Q: What does ML-r2SCAN+rVV10 give for a-Ga₂₈Hf₁₄B₂₉Se₂₉ (remark: a learned potential made the glass)?
A: The tensile modulus is 73 GPa.

Task: estimate the ML-HSE06 + spin-orbit coupling result for InAsSb (Sb content 12.5%)/In₀.₅Al₀.₅As₀.₉₃₇₅Sb₀.₀₆₂₅ on InP(001) (remark: this method failed a lab check).
Answer: valence band discontinuity ΔEv (positive if higher in InAs₀.₈₇₅Sb₀.₁₂₅) 0.50 eV

Task: estimate the ML-r2SCAN with HSE06 band edges result for Sb substituting for Te (SbTe) in orthorhombic CdNa₂Te₂ (Ibam) (growth conditions giving the lowest defect formation energy) (remark: further charges may be stable).
Answer: formation energy with the Fermi level at midgap 0.86 eV

Q: What does ML-r²SCAN give for BaLa deposited on a-ZrO₂ (remark: a learned potential made the glass)?
A: The unrelaxed work of adhesion is 3.13 J/m2.

Q: What does ML-r2SCAN+rVV10 give for BL Pt(OH)₂ (remark: this method failed a lab check)?
A: The work of separation is 0.723 J/m2.

Q: What does ML-r2SCAN+rVV10 give for a-Mo₁₉S₆₇Se₆Te₈ (remark: a learned potential made the glass)?
A: The tensile modulus is 22.3 GPa.

Q: What does ML-r²SCAN give for the (011) surface of Si3GaO (Cmcm)?
A: The E_vac − EF is 4.79 eV.

Task: estimate the ML model of a dielectric-dependent hybrid + spin-orbit coupling result for PbHfO₃/SrTiO₃ on PrScO₃(001) (remark: this method failed a lab check).
Answer: conduction band discontinuity ΔEc (positive if higher in SrTiO₃) -0.54 eV

Task: estimate the ML-r2SCAN+rVV10 with HSE06 band edges result for F vacancy in NbSe2F2 (P-1) (in the growth that favours it most) (remark: further charges may be stable).
Answer: formation energy with the Fermi level at midgap 1.36 eV

Task: estimate the ML-r²SCAN result for the (102) surface of Ce2PbH2 (I4/mmm).
Answer: surface energy 0.88 J/m2

Q: What does ML-HSE give for monoclinic Bi₂O₄Pt (C2)?
A: The predicted bandgap is 1.11 eV.

Q: What does ML-r²SCAN give for rhombohedral Ca₃Ir₇N₂ (R-3m)?
A: The E_f is -0.48 eV atom⁻¹.